Rough figures, taken from calculations and perturbed at random

## 4H-SiC, complex of a nitrogen atom occupying a carbon site and substitutional scandium on the silicon sublattice
approximate HSE06 results
binding energy (positive if they attract) (between neutral defects): 4.02 eV

## monoclinic HfO2 in P21/c, F on O's site next to a vacancy of O
approximate HSE06 results
charge-conserving binding energy for F_O(0) + v_O(-1) → F_O–v_O(-1): 0.57 eV

## diamond cubic Si in Fd-3m, nearest-neighbor pair of an extra, interstitial Si atom and a Sn_Si substitution
approximate HSE06 results
complex binding energy with E_F at the valence band's top: 0.22 eV